Surrogate-model predictions

| compound | space group | system | method | remark | result |
|---|---|---|---|---|---|
| monoclinic ZrO2 | - | nearest-neighbor pair of substitutional S on the O sublattice and substitutional Ga on the O sublattice | ML-predicted HSE06 | shallow levels aren't counted | location of ε(+7/+5) above the valence band edge 1.19 eV |
| α-quartz SiO2 | - | As on O's site next to interstitial Fe | ML-predicted HSE06 | shallow levels aren't counted | +2/+1 charge-state transition energy above the VBM 1.26 eV |
| bixbyite In2O3 | - | Ba on In's site next to interstitial Li | estimated HSE06 | shallow levels aren't counted | ε(+1/0) referenced to the valence band edge 0.52 eV |
| wurtzite GaN | - | nearest-neighbor pair of Sc at a Ga site and a La atom occupying a Ga site | ML-estimated HSE06 | shallow levels aren't counted | E(+1/0) − E_VBM 0.23 eV |
| 4H-SiC | - | interstitial lithium beside tellurium replacing a silicon atom | surrogate HSE06 | shallow levels aren't counted | energy of the +1/0 transition above the valence band top 3 eV |
| 2H-MoS2 | P63/mmc | substitutional La on the Mo site adjacent to a single Lu atom replacing Mo | ML-estimated HSE06 | shallow levels aren't counted | transition level above valence band (+1/0) 0.02 eV |
| monoclinic HfO2 | P21/c | single P atom replacing Hf paired with the O_i defect at nearest-neighbour distance | estimated HSE06 | shallow levels aren't counted | +3/+2 charge-state transition energy above the VBM 0.71 eV |
| wurtzite AlN | P63mc | In at a site normally held by Al with one Ti atom in place of a host Al atom as its nearest neighbour | ML-HSE06 | shallow levels aren't counted | thermodynamic +1/0 level above the valence band 3.56 eV |
| 2H-WSe2 | - | lanthanum in place of one tungsten atom next to phosphorus replacing a selenium atom | ML-estimated HSE06 | shallow levels aren't counted | -1/-2 charge-state transition energy above the VBM 1.08 eV |
| zinc-blende GaAs | - | 1NN complex of Ga at a site normally held by As with an extra F atom between lattice sites | ML-HSE06 | shallow levels aren't counted | thermodynamic 0/-1 level above the valence band 0.39 eV |
| sinoite (Si2N2O) | - | C_N-In_Si complex | surrogate HSE06 | shallow levels aren't counted | E(+1/0) − E_VBM 0.48 eV |
| hexagonal La2O3 | - | I_O-Mg_La complex | ML-estimated HSE06 | shallow levels aren't counted | transition level above valence band (+2/0) 1.18 eV |